Estimates for ideal, clean interfaces

Q: What does surrogate r2SCAN+rVV10 give for Pnma Sb2Se3(100) on P-3m1 SrMg2Sb2(0001)?
A: The work per unit area to separate the interface into two free surfaces is 0.37 J m-2.

Q: What does surrogate r2SCAN+rVV10 give for the cubic V₃Ge(100)/tetragonal Zr₉S₂(001) interface?
A: The work per unit area to separate the interface into two free surfaces is 3.84 J m-2.

Task: estimate the surrogate r2SCAN+rVV10 result for the orthorhombic BaCl₂(001)/orthorhombic TlAgTe(100) interface.
Answer: work per unit area to separate the interface into two free surfaces 0.52 J m-2

Task: estimate the surrogate r2SCAN+rVV10 result for C2/m NbTe2(20-1) on Fm-3m K2Se(111) (remark: this method failed a lab check: work of separation).
Answer: work per unit area to separate the interface into two free surfaces 0.29 J m-2

Task: estimate the surrogate r2SCAN+rVV10 result for C2/m Sr2Ru3O10(10-1) on Fm-3m Co2FeAl(100).
Answer: work per unit area to separate the interface into two free surfaces 4 J m-2

Q: What does surrogate r2SCAN+rVV10 give for P42/mnm IrO2(100) on Cmcm SrSn(010)?
A: The work per unit area to separate the interface into two free surfaces is 1.98 J m-2.

Q: What does surrogate r2SCAN+rVV10 give for the cubic ZnTe(111)B/orthorhombic Ca₂Ge(100) interface?
A: The work per unit area to separate the interface into two free surfaces is 1.16 J m-2.

Q: What does surrogate r2SCAN+rVV10 give for Pbcn W2C(010) on P63mc PbI2(0001) (remark: this method failed a lab check: work of separation)?
A: The work per unit area to separate the interface into two free surfaces is 1.26 J m-2.

Q: What does surrogate r2SCAN+rVV10 give for the tetragonal TiSb₂(112)/cubic BP(111)A interface (remark: this method failed a lab check: work of separation)?
A: The work per unit area to separate the interface into two free surfaces is 1.78 J m-2.

Q: What does surrogate r2SCAN+rVV10 give for P63/mmc Re(0001) on Pnnm FeSe2(001) (remark: this method failed a lab check: work of separation)?
A: The work per unit area to separate the interface into two free surfaces is 3.28 J m-2.

Task: estimate the surrogate r2SCAN+rVV10 result for the cubic FeCo(110)/monoclinic Ga₂O₃(100) interface (remark: this method failed a lab check: work of separation).
Answer: work per unit area to separate the interface into two free surfaces 1.23 J m-2

Task: estimate the surrogate r2SCAN+rVV10 result for AgMg(110) on TaC(110) (rock salt structure) (remark: this method has passed no lab check, and failed one on pairs that react).
Answer: reversible work per unit area to separate the interface into two free surfaces 2.82 J m-2

Q: What does surrogate r2SCAN+rVV10 give for the cubic Ni₃Si(100)/hexagonal LaZn₅(112̄1) interface?
A: The work per unit area to separate the interface into two free surfaces is 3.74 J m-2.

Task: estimate the surrogate r2SCAN+rVV10 result for the cubic SrZrO₃(100)/cubic LaN(100) interface.
Answer: work per unit area to separate the interface into two free surfaces 1.33 J m-2

Task: estimate the surrogate r2SCAN+rVV10 result for the tetragonal MoB(001)/cubic YPtSb(100) interface (remark: this method failed a lab check: work of separation).
Answer: work per unit area to separate the interface into two free surfaces 2.2 J m-2

Task: estimate the surrogate r2SCAN+rVV10 result for the orthorhombic MoP₂(010)/hexagonal TaB₂(101̄1) interface.
Answer: work per unit area to separate the interface into two free surfaces 1.49 J m-2